Neural-network predictions for real and hypothetical materials (not first-principles results):

With ML-r2SCAN, we obtain for the (10-10) surface of Li3Ag(NO3)4 (R32) a specific surface energy of 0.24 J m-2.